LaTeS glass (atomic ratio La:Te:S = 17:68:15)
functional: ML-r²SCAN+rVV10
remark: a learned potential made the glass
ΔE_f: -0.47 eV per atom

amorphous Zr63P21C16 oxide
functional: ML-r²SCAN with HSE06's shift
remark: a learned potential made the glass; this method failed a lab check
estimated Tauc gap: 5.26 eV

In–Al–Si–O glass (32 at.% In, 4.7 at.% Al, 2.8 at.% Si and 60.6 at.% O)
functional: ML-r²SCAN+rVV10
remark: a learned potential made the glass
ΔE_f: -2.04 eV per atom

ScBiGd₂O₆ (R3̄, no. 148)
functional: ML-r2SCAN
ΔE_f: -3.08 eV per atom

GaGeAsSeS glass (atomic ratio Ga:Ge:As:Se:S = 5:5:23:28:39)
functional: an ML model of a learned potential
dens.: 3.45 g/cm^3

Fe(110) on LaPO4(001) (monazite structure)
functional: ML-r²SCAN+rVV10 with HSE06 band edges
φ_Bn: 2.96 eV

Cu (copper), (111) surface plane
functional: ML-RPBE
RPBE-calculated oxygen adsorption energy ΔE_O*: 1.01 eV

IrCoZr₄ (I422, no. 97)
functional: ML-r2SCAN
plasma frequency ω_p: 2.49 eV

Ge₂Bi₂Pd₇Rh₂ (C2/m, no. 12)
functional: ML-r²SCAN+rVV10
plasma frequency ω_p: 3.56 eV

PbRuMg (P6̄2m, no. 189)
functional: ML-r2SCAN
plasma frequency ω_p: 2.92 eV

Al₂CuSiBSe₇ (P3₁, no. 144)
functional: ML-r2SCAN
compression modulus: 40.6 GPa

Mg₅Sr₅Sb₄Se₂S₂ (Cc, no. 9)
functional: ML-r²SCAN+rVV10
ΔE_f: -1.47 eV per atom

amorphous Y81Te19 oxide
functional: ML-r²SCAN with HSE06's shift
remark: a learned potential made the glass; this method failed a lab check
estimated Tauc gap: 4.07 eV

cubic SrTiO₃(100) grown on orthorhombic ScAlN₂(010) [wurtzite (10-10)]
functional: ML-r²SCAN+rVV10
remark: this method failed a lab check
W_sep: 2.26 J/m2

Cs2Te4O8I3Br7 (P-1)
functional: ML-r²SCAN+rVV10
isotopically pure average lattice thermal conductivity at 300 K (r2SCAN, BTE): 0.44 W m-1 K-1

PdIrCa₂Ge₄ (Amm2, no. 38)
functional: ML-r2SCAN
compression modulus: 86 GPa

Ti₂SrBa₂O₇ (Pc, no. 7)
functional: ML-r2SCAN
average electron effective mass: 1.05 mₑ

InAs/In₀.₂₅Al₀.₀₆₂₅Ga₀.₆₈₇₅As heterojunction, strained to InAs (001)
functional: ML-HSE06+SOC
remark: this method failed a lab check
conduction-band offset (In₀.₂₅Al₀.₀₆₂₅Ga₀.₆₈₇₅As minus InAs): 0.17 eV

Mn₃Cu₂Te₄ (Pbcn, no. 60)
functional: ML-r²SCAN and r²SCAN+rVV10
electronic contribution to the dielectric constant: 10.7

matlockite-type lead bromide fluoride, (001) surface plane
functional: ML-r²SCAN+rVV10
surface energy γ: 0.19 J/m2

TaN(101̄1) (P6̄2m) grown on monoclinic Ba₃P₁₄(011)
functional: ML-r²SCAN+rVV10
remark: this method failed a lab check
W_sep: 1.32 J/m2

PbCdSr (P6₃mc, no. 186), (101̄0) surface plane
functional: an ML model of the study of adsorption in HSE06+D4 (starting from r²SCAN's structures)
ΔE_ads(CO) at the HSE06-D4 level: -0.71 eV

CsInI2 (P-1), I migration by the vacancy mechanism, charge: -1, path: the easiest
functional: ML-r²SCAN+rVV10 on a learned potential's paths
barrier height for migration: 0.40 eV

Hf2ZrSe (Cmcm)
functional: ML-r2SCAN
plasma frequency ω_p: 2.96 eV

W (Pm-3n), dilute Cu solute
functional: ML-r2SCAN
enthalpy of dissolution of the solute from its elemental form: 1.23 eV

LaScO₃/Sr₀.₅Ca₀.₅Zr₀.₅Hf₀.₅O₃ heterojunction, strained to PbHfO₃ (001)
functional: an ML model of a dielectric-dependent hybrid+SOC
remark: this method failed a lab check
valence-band offset (LaScO₃ minus Sr₀.₅Ca₀.₅Zr₀.₅Hf₀.₅O₃): 0.54 eV

Zr₃Sn₄O₁₄ (Pmn2₁, no. 31), (010) surface plane
functional: an ML model of the study of adsorption in HSE06 (starting from r²SCAN's structures)
HSE06 ΔE_ads(S): 0.78 eV

W(110) (Pm3̄n) on a rhombohedral CaGa₂As₂(101̄4) substrate
functional: ML-r²SCAN+rVV10 with HSE06 band edges
remark: this method failed a lab check
φ_Bn: 0.70 eV

single-layer WS₂ in contact with Mg(101̄0)
functional: ML-r²SCAN+rVV10
unrelaxed work of adhesion: 0.50 J/m2

Ir₂CoTi (P4/mmm, no. 123)
functional: ML-r2SCAN
plasma frequency ω_p: 4.75 eV

Cd2RuFe (R3m)
functional: ML-r2SCAN
estimated E_g: 0.00 eV

amorphous SiO2/HfO2 with an oxide layer of 75% Yb and 25% Ta
functional: ML-r2SCAN
remark: a learned potential made the glass; this method failed a lab check; the HfO2 is largely crystalline
change in threshold voltage: -0.171 V